According to ML-HSE, Sr₂ZnIrO₆ (strontium zinc iridium oxide) in Fm3̄m has an electronic permittivity of 5.6. According to an ML model of a learned potential, amorphous Ta53La40Si7 oxide has a density of 6.1 g/cm³. According to ML-r2SCAN+rVV10, a (20$\bar{2}$3)-oriented surface of C$_3$Al$_2$Ge in P6$_3$/mmc has a surface energy of 1.8 J/m2. At the ML-r2SCAN+rVV10 with HSE06 band edges level, the rhombohedral SnSb$_2$Te$_4$(0001)/hexagonal Si$_3$N$_4$(0001) interface shows a valence offset (film less substrate) of 0.9 eV. At the ML model of a learned potential level, non-crystalline SiO$_2$-SrO-MgO (molar ratio 61:36:3) shows a density of 3.2 g/cm³. According to ML-r²SCAN, Na$_5$PaZnSiO$_8$ in C2 (remark: without LO-TO splitting) has a top optical phonon of 874 cm-1. At the ML-r²SCAN level, a (001)-oriented surface of NbRu$_4$Al$_3$ in Pmmm shows a surface energy of 2.5 J/m2. According to ML-r2SCAN+rVV10 with HSE06 band edges, the cubic KF(100)/hexagonal AlN(10$\bar{1}$0) interface has a valence offset (film less substrate) of -4.4 eV. According to ML-r²SCAN, the B–Ir antisite pair in CaIr$_3$B$_4$ in P6$_3$/m (charge: 0) has an energy to exchange two nearby atoms of 2.7 eV. At the ML-r2SCAN+rVV10 level, GeI$_4$O$_{12}$ (2L) (remark: this method failed a lab check) shows a work of separation of 0.69 J/m². According to ML-RPBE, a (113)-oriented surface of ordered Al$_{0.5}$Ga$_{0.5}$As in P$\bar{4}$m2 has an adsorption energy of OOH by RPBE of 3.0 eV. According to ML-r2SCAN+rVV10 with HSE06 band edges, the cubic NaBr(100)/cubic CsF(100) interface, coincidence cell 2 has a valence offset (film less substrate) of 1.5 eV. According to ML-HSE, O vacancy in Zr2ZnO4 in I41/a (remark: further charges may be stable) has a transition level above valence band (+1/0) of 0.5 eV. At the ML-HSE level, a (010)-oriented surface of Cs$_2$LiAlF$_6$ in P2$_1$/c (from the bulk band edges) shows an ionization energy of 9.2 eV. According to ML-r2SCAN+rVV10, non-crystalline Si$_{0.55}$In$_{0.31}$La$_{0.14}$O$_{1.43}$N$_{0.23}$ (remark: a learned potential made the glass) has a density of 4.5 g/cm³. At the ML-r²SCAN level, Sr3CaO2F4 in R3 shows a shear modulus of 30 GPa.